Estimates for ideal, clean interfaces

cubic AlP(110)/tetragonal BaTiO3(100) interface by surrogate r2SCAN+rVV10 => ideal work of separation 1.18 J/m^2
Ag(111)/BaO-ended BaSnO3(001) by surrogate r2SCAN+rVV10 (remark: this method failed a lab check: a work of adhesion's change between two substrates) => ideal work of separation 0.57 J/m^2
La(111)/Mo2C(101) by surrogate r2SCAN+rVV10 (remark: this method has passed no lab check, and failed one on pairs that react) => ideal work of separation 3.22 J/m^2
Rh(111)/ZnTiO3(0001) by surrogate r2SCAN+rVV10 (remark: this method failed a lab check: a work of adhesion's change between two substrates) => ideal work of separation 1.39 J/m^2
R3c Ag3AsS3(11-20) on I4/mmm Ba2HfS4(110) by surrogate r2SCAN+rVV10 => ideal work of separation 0.81 J/m^2
Cmcm ZrGe2(010) on Fd-3m NdPt2(110) by surrogate r2SCAN+rVV10 => ideal work of separation 3.28 J/m^2
cubic Au(100)/cubic YSe(100) interface by surrogate r2SCAN+rVV10 => ideal work of separation 2.34 J/m^2
V(110)/VN(001) by surrogate r2SCAN+rVV10 (remark: this method has passed no lab check, and failed one on pairs that react) => ideal work of separation 3.96 J/m^2
cubic Ni3Si(100)/cubic TbZn(110) interface by surrogate r2SCAN+rVV10 => ideal work of separation 3.82 J/m^2
tetragonal MoSi2(110)/cubic VH2(111) interface by surrogate r2SCAN+rVV10 => ideal work of separation 2.68 J/m^2
cubic Al(111)/rhombohedral GaF3(10-14) interface by surrogate r2SCAN+rVV10 (remark: this method failed a lab check: work of separation) => ideal work of separation 1.09 J/m^2
P6422 TaSi2(0001) on P63/mmc Co(10-11) by surrogate r2SCAN+rVV10 => ideal work of separation 4.81 J/m^2
tetragonal Nb3Si2(100)/cubic Nb(110) interface by surrogate r2SCAN+rVV10 => ideal work of separation 4.09 J/m^2
La(001)/TiSi-ended Ti5Si3(0001) by surrogate r2SCAN+rVV10 (remark: this method has passed no lab check, and failed one on pairs that react) => ideal work of separation 2.57 J/m^2
tetragonal TaRu(101)/orthorhombic Zr3AlN(021) interface by surrogate r2SCAN+rVV10 => ideal work of separation 4.15 J/m^2
tetragonal PtS(110)/rhombohedral RbSmO2(0001) interface by surrogate r2SCAN+rVV10 => ideal work of separation 0.74 J/m^2